According to ML-r²SCAN, spinel ZnSc2O4 has a high-frequency dielectric constant of 4.16.
At the ML-r²SCAN level, Sc4HfP5 (P63/mmc) shows an enthalpy of formation of -1.64 eV atom⁻¹.
According to ML-r²SCAN, the (110) surface of W24Rh7Sn (Fm-3m) has an E_surf of 3.15 J m⁻².
According to ML-r²SCAN and r²SCAN+rVV10, Al7Mo4Se3S11 (No. 6) has an ε(0) of 8.6.
At the ML-r²SCAN level, Mg3Mo5Rh4 (No. 123) shows an estimated band gap of 0.00 eV.
According to ML-r²SCAN with HSE06's shift, amorphous GeSbTe (atomic ratio Ge:Sb:Te = 45:17:38) (remark: a learned potential made the glass; this method failed a lab check) has an estimated Tauc gap of 0.34 eV.
According to ML-r²SCAN, the (110) surface of Ba28YBIr22 (I-43d) has an E_surf of 0.50 J m⁻².
According to ML-HSE06, BaIn2Sb2S7 (No. 2) has an estimated band gap of 2.43 eV.
At the ML-r²SCAN level, Rb2Na2HfO4 (No. 12) shows a conduction-band effective mass of 0.50 m_e.
At the ML-HSE06 level, amorphous GeSiSb (atomic ratio Ge:Si:Sb = 10:66:24) (remark: a learned potential made the glass) shows an estimated band gap E_g excluding band-tail states of 1.71 eV.
At the ML-r²SCAN+rVV10 with HSE06 band edges level, sillenite Bi12SiO20(110) with a body-centered tetragonal In(001) overlayer (remark: this method failed a lab check) shows a Φ_Bn of 0.91 eV.
At the ML-DD-RSH-CAM level, interstitial La in Ba3La2Sb4 (No. 20) (remark: further charges may be stable) shows a (0/+1) thermodynamic transition level above the valence band edge of 0.71 eV.